Learned estimates of DFT results for known or invented materials (not simulated directly):

With ML-r2SCAN meta-GGA, we obtain for Tl2Te3O7 in P-1, triclinic (at 300 K) a κ_lat without phonon-isotope scattering of 0.6 W/(m·K).

With ML-HSE06 hybrid DFT, we obtain for K2ZrSi2O7 in P21/c a predicted band-gap energy of 6.4 eV.

With an ML model of a learned potential, we obtain for amorphous Ge30Si15As12Se43 (at.%) a volumetric mass density of 4.1 g cm⁻³.

With ML-r2SCAN meta-GGA, we obtain for CuPt9Pd2 in P4/mmm, tetragonal a modulus of elasticity in shear of 71 GPa.

With ML-r2SCAN meta-GGA, we obtain for Tm3Sc2Ti2Ni3S9 in P4/mmm a direction-averaged coefficient of linear thermal expansion (CLTE) at 300 K of 12 ppm/K.

With ML-r2SCAN with HSE06 band edges, we obtain for a silicon substitutional on aluminum in GaAl3O6 in R-3, rhombohedral (remark: further charges may be stable) an acceptor level (0/−1) above E_v of 6.5 eV.

With ML-r2SCAN+rVV10, we obtain for Ba2Sc6Ni2H2Rh3 in Pmn21, orthorhombic a Drude plasma energy ħΩ_p of 2.3 eV.

With ML-r2SCAN+rVV10, we obtain for NiSnF6 in Fm-3m a predicted band-gap energy of 3.2 eV.